monolayer PdS2 on VTe2 by ML-r2SCAN+rVV10 with HSE06 band edges (remark: this method failed a lab check) => electron barrier height 0.89 eV
Ba₂Ni(OH)₆ (P2₁/c, No. 14) by ML-r2SCAN+U and HSE06 => ion-clamped dielectric constant 2.99
stack of two VS₂I₂ monolayers by ML-r2SCAN+rVV10 (remark: this method failed a lab check) => work of separation 0.225 J/m^2
Pnma SrTa2O6(001) on I4/mmm Ca4Bi2O(001) by ML-r2SCAN+rVV10 with HSE06 band edges => barrier height for holes going from SrTa₂O₆ to Ca₄Bi₂O -5.07 eV
P63mc MgTe(11-20) on Pnma SnS(100) by ML-r2SCAN+rVV10 with HSE06 band edges => barrier height for holes going from MgTe to SnS -0.84 eV
Ba2Sr2In2N (C2/m) by ML-r²SCAN => bulk modulus B 26.3 GPa
SrCu₄AgPd₆Au₃ (P312, No. 149) by ML-r²SCAN => plasma frequency 4.27 eV
ErY₂CuO₆ (P1, No. 1), neutral V_O, O-rich growth conditions by ML-r²SCAN => E_f 2.09 eV
a-Er₂Ba₂O₅ gate dielectric on MoS₂ monolayer by ML-r2SCAN with hybrid band edges (remark: a learned potential made the glass; this method failed a lab check; 4f levels left out) => conduction-edge offset (Er₂Ba₂O₅ relative to MoS₂) 3.25 eV
TiAl(001) [P4/mmm] on CaF₂(111) [Fm3̄m] by ML-r2SCAN+rVV10 with HSE06 band edges (remark: this method failed a lab check) => electron barrier height 2.07 eV
(CH₄)₂Mg₃(SO₄)₃(OH)₂·2H₂O (Cmc2₁, No. 36) by ML-r2SCAN+rVV10 => mh 16.4 m_0
stack of two Nb₂O₅ monolayers by ML-r2SCAN+rVV10 (remark: this method failed a lab check) => work of separation 0.435 J/m^2
ScPtIn(110) surface (F4̄3m, No. 216) by ML-r2SCAN+rVV10 => E_surf 1.46 J/m^2
β-In0.25Ga1.75O3/β-Al0.5In0.5GaO3 on β-Al0.5In0.25Ga1.25O3(001) by an ML model of a dielectric-dependent hybrid+SOC (remark: this method failed a lab check) => barrier height for holes going from β-In₀.₂₅Ga₁.₇₅O₃ to β-Al₀.₅In₀.₅GaO₃ -0.21 eV
SrScPd2 (P4/mmm), (111) surface by ML-r²SCAN => WF 2.95 eV
amorphous Si90Sr10 oxynitride with 22% N by ML-r2SCAN+rVV10 (remark: a learned potential made the glass) => mass density 2.69 g/cm3